Estimates from a network trained on simulations for known or invented materials

When amorphous Al65C35 oxide is calculated with ML-r2SCAN with HSE06's shift (remark: a learned potential made the glass; this method failed a lab check), the estimated Tauc gap is 6.02 eV.
We ran ML-r2SCAN with HSE06's shift on amorphous Ti–Nb–Hf–O (14.7 at.% Ti, 8.6 at.% Nb, 8.6 at.% Hf and 68.1 at.% O) (remark: a learned potential made the glass; this method failed a lab check) and found that its estimated Tauc gap is 4.14 eV.
When amorphous GeTeSe (atomic ratio Ge:Te:Se = 59:26:15) is calculated with ML-r2SCAN with HSE06's shift (remark: a learned potential made the glass; this method failed a lab check), the estimated Tauc gap is 0.40 eV.
We ran ML-r2SCAN with HSE06's shift on amorphous Ba80Hf20 oxide (remark: a learned potential made the glass; this method failed a lab check) and found that its estimated Tauc gap is 4.09 eV.
When amorphous Ti–Si–Zr–B–O (13.9 at.% Ti, 12.5 at.% Si, 4.1 at.% Zr, 3.4 at.% B and 66.1 at.% O) is calculated with ML-r2SCAN with HSE06's shift (remark: a learned potential made the glass; this method failed a lab check), the estimated Tauc gap is 4.45 eV.
We ran ML-r2SCAN with HSE06's shift on amorphous La–Mg–Ti–O (25 at.% La, 12.5 at.% Mg, 4.2 at.% Ti and 58.3 at.% O) (remark: a learned potential made the glass; this method failed a lab check) and found that its estimated Tauc gap is 4.69 eV.
We ran ML-r2SCAN with HSE06's shift on amorphous La–Al–Ba–Ca–O–N (30.6 at.% La, 6.7 at.% Al, 2.5 at.% Ba, 2.1 at.% Ca, 53.5 at.% O and 4.7 at.% N) (remark: a learned potential made the glass; this method failed a lab check) and found that its estimated Tauc gap is 3.63 eV.
We ran ML-r2SCAN with HSE06's shift on amorphous Si–Al–B–La–O–N (16.1 at.% Si, 11.4 at.% Al, 10.2 at.% B, 4.7 at.% La, 30 at.% O and 27.7 at.% N) (remark: a learned potential made the glass; this method failed a lab check) and found that its estimated Tauc gap is 4.86 eV.
When amorphous SiTeSe (atomic ratio Si:Te:Se = 23:70:7) is calculated with ML-r2SCAN with HSE06's shift (remark: a learned potential made the glass; this method failed a lab check), the estimated Tauc gap is 0.93 eV.
We ran ML-r2SCAN with HSE06's shift on amorphous GeTeS (atomic ratio Ge:Te:S = 36:17:47) (remark: a learned potential made the glass; this method failed a lab check) and found that its estimated Tauc gap is 1.24 eV.
When amorphous B–La–O–N (25.7 at.% B, 19.4 at.% La, 29.1 at.% O and 25.8 at.% N) is calculated with ML-r2SCAN with HSE06's shift (remark: a learned potential made the glass; this method failed a lab check), the estimated Tauc gap is 3.88 eV.
When amorphous Al83B17 oxide is calculated with ML-r2SCAN with HSE06's shift (remark: a learned potential made the glass; this method failed a lab check), the estimated Tauc gap is 5.87 eV.